Estimated by a model fitted to DFT

At the ML-HSE level, vanadium on the Si site adjacent to Cu in an interstitial position in 4H-silicon carbide [P6_3mc] shows a binding energy Eb (energy released on pairing) for vanadium_Si^1- + Cu_i^0 → (vanadium_Si–Cu_i)^1- of 1.01 eV.
At the ML-estimated HSE06 level, the nearest-neighbour pair of a single Y atom replacing Hf and an extra O atom between lattice sites in polar orthorhombic HfO2 [Pca21] shows a binding energy for Y_Hf(-1) + O_i(-2) → Y_Hf–O_i(-3) of 0.12 eV.